These calculated values have been blurred a little, so none is exact.

For Ga-site Cd next to N-site O (Cd_{Ga}–O_{N}) in wurtzite GaN (P6₃mc), the approximate r²SCAN lowest energy found relative to the nearest pair (charge 0, 3.74 Å apart) is 0.52 eV.
The approximate r²SCAN data give the lowest energy found relative to the nearest pair (charge -2, 4.21 Å apart) for Li on Mg's site next to Na on Mg's site in MgO (Fm-3m) as about -0.1 eV.
Approximate r²SCAN lowest energy found relative to the nearest pair (charge -1, 4.17 Å apart) for an O monovacancy next to a Sc monovacancy (V_{O}–V_{Sc}) in cubic O₃Sc₂: 1.69 eV.
Question: For a vacancy of S next to a vacancy of S in 2H-MoS2 (P63/mmc), what is the lowest energy found relative to the nearest pair (charge 0, 4.44 Å apart) in approximate r²SCAN? Answer: 0.1 eV.
With exchange and correlation described by approximate r²SCAN, the lowest energy found relative to the nearest pair (charge +3, 4.21 Å apart) for Mg-site Ga next to Mg-site Ti (Ga_{Mg}–Ti_{Mg}) in rocksalt MgO is about -0.19 eV.
Evaluating the lowest energy found relative to the nearest pair (charge +2, 4.01 Å apart) for Sb on a lattice site next to Sb on a lattice site (Sb_{Ge}–Sb_{Ge}) in diamond-cubic Ge with approximate r²SCAN gives -0.22 eV.
The approximate r²SCAN data give the lowest energy found relative to the nearest pair (charge -3, 5.67 Å apart) for Cu on Ga's site next to Mg on Ga's site in zinc-blende GaAs (F-43m) as -0.2 eV.
In the case of C-site S next to Si-site Ti (S_{C}–Ti_{Si}) in 4H-CSi, the lowest energy found relative to the nearest pair (charge +2, 3.15 Å apart) from approximate r²SCAN is 0.66 eV.
Modelling B on C's site next to Si on C's site in C (Fd-3m) with approximate r²SCAN, one finds that the lowest energy found relative to the nearest pair (charge -1, 3.56 Å apart) is about -1.23 eV.
Based on approximate r²SCAN, the lowest energy found relative to the nearest pair (charge -3, 4.04 Å apart) for O-site N next to Hf-site Sr (N_{O}–Sr_{Hf}) in HfO₄Zr (Pc, long-range-ordered alloy) is estimated at 0.0 eV.
Result for Hf-site In next to an O monovacancy (In_{Hf}–V_{O}) in monoclinic HfO₂ (P2₁/c), approximate r²SCAN level, lowest energy found relative to the nearest pair (charge +1, 3.73 Å apart): 0.4 eV.
